Machine-learning estimates, not calculations

estimated HSE predicts that the Al_Hf-Lu_Hf complex in HfO2 (hafnium oxide) [Pca21] (remark: shallow levels aren't counted) has a (2+/+) level relative to the valence band maximum of 0.39 eV.
surrogate HSE gives the N_C-Pd_C complex in 4H-silicon carbide an association energy ((N_C-Pd_C)[0] from N_C[+] + Pd_C[-], > 0 is attractive) of 0.74 eV.